A fitted model's guesses for materials that may not exist.

Crystal; Symmetry; System; Functional; Remark; Result
Al (111)/YAlO3 (100); -; -; ML-r²SCAN+rVV10 with HSE06 band edges; -; electron injection barrier 2.67 eV
Sr2Ta2O7 (010)/BaSrTi2O6 (110) [perovskite (100)] heterojunction; -; -; ML-r²SCAN+rVV10 with HSE06 band edges; -; band offset VBM(film) − VBM(substrate) -1.06 eV
Ta5Re3; P4/mmm; (102) surface; ML-r²SCAN+rVV10; -; workfunction 4.64 eV
Pb6SiO8; #216; -; ML-r²SCAN; -; formation energy per atom -1.58 eV atom⁻¹
amorphous Si49B45Ti6 oxide; -; -; ML-r²SCAN with HSE06's shift; "a learned potential made the glass; this method failed a lab check"; predicted E_Tauc 5.37 eV
IrS2; #136; -; ML-r²SCAN; -; formation energy per atom -0.40 eV atom⁻¹
BeSiP2; #29; neutral silicon vacancy defect, Si-rich; ML-r²SCAN; -; E_f 3.52 eV
Ba8PdZn2; C2/m; (31-4) surface; ML-r²SCAN+rVV10; -; workfunction 2.41 eV
In3AlAs4; C2/m; Nd on In's site, in the growth that favours it most; ML-r²SCAN+rVV10 with HSE06 band edges; further charges may be stable; defect formation energy E^f for a mid-gap Fermi level 1.85 eV
monolayer MoSi2N4 on TiN(100); -; -; ML-r²SCAN+rVV10; -; work of adhesion W_adh for rigid separation 0.53 J/m2
(111)-oriented YPtCd2 surface; #63; -; ML-r²SCAN+rVV10; -; workfunction 3.80 eV
(110)-oriented PdIr2 surface; #71; -; an ML model of the study of adsorption in HSE06+D4 (starting from r²SCAN's structures); -; CO adsorption energy (HSE06+D4) -2.34 eV
V (110)–monolayer α-In2Se3 (octahedral In down) interface; -; -; ML-r²SCAN+rVV10 with HSE06 band edges; this method failed a lab check; electron injection barrier 0.38 eV
Li4SiS4; #9; -; ML-r²SCAN and r²SCAN+rVV10; -; optical dielectric constant 3.88
Sm2MgTiO6; #161; -; ML-r²SCAN+rVV10; -; formation energy per atom -3.58 eV atom⁻¹
Zr2Pb2SiTe; #63; -; ML-r²SCAN+rVV10; -; K0 71 GPa